Estimated by a model fitted to DFT

Cmcm TlI(001) on P-4m2 InGaSb2(100) [zincblende (110)]
functional: ML-estimated r²SCAN+rVV10
work per unit area to separate the interface into two free surfaces: 0.52 J/m²

In(101) on Ni2Si(101) (Co2Si structure)
functional: ML-estimated r²SCAN+rVV10
remark: this method has passed no lab check, and failed one on pairs that react
reversible work per unit area to separate the interface into two free surfaces: 2.06 J/m²

HfSi2 (021)/SrSn2As2 (0001)
functional: ML-estimated r²SCAN+rVV10
work per unit area to separate the interface into two free surfaces: 0.89 J/m²

monoclinic Al2O3 (100)/SrSnO3 (010)
functional: ML-estimated r²SCAN+rVV10
work per unit area to separate the interface into two free surfaces: 2.19 J/m²

YB12 (110)/CoB (001)
functional: ML-estimated r²SCAN+rVV10
work per unit area to separate the interface into two free surfaces: 4.21 J/m²

P-6m2 WC(11-20) on P63/mcm Nb5N6(10-12)
functional: ML-estimated r²SCAN+rVV10
work per unit area to separate the interface into two free surfaces: 3.31 J/m²

ScRh3 (100)/Pd20Te7 (01-12)
functional: ML-estimated r²SCAN+rVV10
work per unit area to separate the interface into two free surfaces: 3.37 J/m²

P-421c Pd4S(100) on Fm-3m Pt(111)
functional: ML-estimated r²SCAN+rVV10
work per unit area to separate the interface into two free surfaces: 3.5 J/m²

P-3m1 La2O2S(0001) on C2/m Y2Si2O7(010)
functional: ML-estimated r²SCAN+rVV10
work per unit area to separate the interface into two free surfaces: 1.23 J/m²

RuO2 (100)/LaMg2 (110)
functional: ML-estimated r²SCAN+rVV10
work per unit area to separate the interface into two free surfaces: 4.91 J/m²

interface between Ru (0001) and KBr (110)
functional: ML-estimated r²SCAN+rVV10
remark: this method failed a lab check: a work of adhesion's change between two substrates
reversible work per unit area to separate the interface into two free surfaces: 0.69 J/m²

Pd4Se (100)/AlB2-type YSi2 (10-11)
functional: ML-estimated r²SCAN+rVV10
work per unit area to separate the interface into two free surfaces: 3.57 J/m²

Fd-3m SrPd2(111) on Pm-3m Pd3Sn(111)
functional: ML-estimated r²SCAN+rVV10
work per unit area to separate the interface into two free surfaces: 2.26 J/m²

Ni3Sn4 (100)/Hf3Ge2 (111)
functional: ML-estimated r²SCAN+rVV10
work per unit area to separate the interface into two free surfaces: 3.28 J/m²

Fm-3m Na2O(111) on F-43m BP(111)B
functional: ML-estimated r²SCAN+rVV10
work per unit area to separate the interface into two free surfaces: 1.44 J/m²

Pa (110)/CuS (0001)
functional: ML-estimated r²SCAN+rVV10
work per unit area to separate the interface into two free surfaces: 4.67 J/m²

Ni3Sn4 (20-1)/ZrTe5 (010)
functional: ML-estimated r²SCAN+rVV10
work per unit area to separate the interface into two free surfaces: 0.75 J/m²

TbHg (111)/Ti3Al (0001)
functional: ML-estimated r²SCAN+rVV10
work per unit area to separate the interface into two free surfaces: 2.84 J/m²

PaN (100)/Ag2O3 (010)
functional: ML-estimated r²SCAN+rVV10
remark: this method failed a lab check: work of separation
work per unit area to separate the interface into two free surfaces: 10.82 J/m²

CaI2 (0001)/MgAl2Se4 (0001)
functional: ML-estimated r²SCAN+rVV10
work per unit area to separate the interface into two free surfaces: 0.17 J/m²

NbAs (101)/Sr2NI (0001)
functional: ML-estimated r²SCAN+rVV10
remark: this method failed a lab check: work of separation
work per unit area to separate the interface into two free surfaces: 0.37 J/m²

Th (100)/Hf3Te2 (001)
functional: ML-estimated r²SCAN+rVV10
work per unit area to separate the interface into two free surfaces: 1.42 J/m²

IrO2 (100)/BaI2 (001)
functional: ML-estimated r²SCAN+rVV10
remark: this method failed a lab check: work of separation
work per unit area to separate the interface into two free surfaces: 0.97 J/m²

BaAg5 (11-21)/TaB (010)
functional: ML-estimated r²SCAN+rVV10
work per unit area to separate the interface into two free surfaces: 2.76 J/m²